Estimates, from a fitted model

For each compound: ML-estimated lattice thermal conductivity [W/(m K)]; ML-estimated elastic modulus [gigapascals]; ML-estimated average atomic volume [Å³]; ML-estimated Debye temperature Θ_D [kelvin]
CoRuP 6.8, 258, 11.8, 399
Lu0.94Fe4N0.2414O11.8286 4.0, 134, 11.7, 445
ZrPt0.05Co0.95W 10, 201, 16.1, 313
AlGaAg2S4 0.9, 58, 21, 264
Cs6InAgTe5 0.37, 17.9, 46, 113
Cu1.04Ag1.96PS4 0.41, 48.5, 19.9, 233
RuGe0.32Sb2Te0.68 1.7, 122, 23, 257
InCu0.76Ag0.24Te2 2.2, 48.5, 30, 185
Sr0.9Zn0.1Mg2Bi2 2.8, 56, 31, 218
Ta2NiO 8, 269, 13.1, 320
NdFe4Ge12 2.2, 165, 16.1, 380
Nb0.005Fe0.995Te 3.0, 49.5, 22, 188
Y11Pt4Te9 2.4, 77, 27, 215
CrCdS2 3.1, 66, 20, 251
Sr3Si2P4 2.8, 82, 25, 339
CoCu2GeTe4 (I-42m) 4.0, 58, 26, 217